## rhombohedral RbSmSe2(10-14)/cubic Sc3InN(111), fit 4
ML-r2SCAN+rVV10 results
remark: this method failed a lab check
work of separation W_sep: 1.27 J m⁻²

## trigonal Ta2N(10-10)/cubic C(111), fit 2
ML-r2SCAN+rVV10 results
remark: this method failed a lab check
work of separation W_sep: 5.68 J m⁻²

## hexagonal Zr2InN(0001)/hexagonal La(0001)
ML-r2SCAN+rVV10 results
remark: this method failed a lab check
work of separation W_sep: 2.74 J m⁻²

## Im-3m Na(111) on P63/mmc MoS2(0001)
ML-r2SCAN+rVV10 results
remark: this method failed a lab check
work of separation W_sep: 0.69 J m⁻²

## Fm-3m Co(100) on C2/m Zn2V2O7(110)
ML-r2SCAN+rVV10 results
remark: this method failed a lab check
work of separation W_sep: 1.60 J m⁻²

## orthorhombic Bi2S3(100)/cubic FeCo(110)
ML-r2SCAN+rVV10 results
remark: this method failed a lab check
work of separation W_sep: 1.97 J m⁻²

## cubic VH2(110)/tetragonal SnO(001)
ML-r2SCAN+rVV10 results
remark: this method failed a lab check
work of separation W_sep: 0.88 J m⁻²

## tetragonal SrS2(112)/HfO2(100) (Pca2_1)
ML-r2SCAN+rVV10 results
remark: this method failed a lab check
work of separation W_sep: 1.10 J m⁻²

## cubic CsCl(110)/tetragonal RbN3(112)
ML-r2SCAN+rVV10 results
remark: this method failed a lab check
work of separation W_sep: 0.35 J m⁻²

## I-4 Ni3P(100) on P31c Ge3N4(10-10)
ML-r2SCAN+rVV10 results
remark: this method failed a lab check
work of separation W_sep: 2.41 J m⁻²

## cubic KTaO3(110)/tetragonal YSi2(001)
ML-r2SCAN+rVV10 results
remark: this method failed a lab check
work of separation W_sep: 1.15 J m⁻²

## cubic Ta3Al2C(110)/orthorhombic Ag3AsS4(010)
ML-r2SCAN+rVV10 results
remark: this method failed a lab check
work of separation W_sep: 3.04 J m⁻²